Surrogate-model predictions

ML-r²SCAN run on orthorhombic InCu6PdAu6 (space group Immm) finished: bare plasma frequency ω_pl = 6.51 eV
ML-r²SCAN run on tetragonal Mg3Zr21Ti8Cu14Ni2 (space group P4/mmm) finished: bare plasma frequency ω_pl = 2.24 eV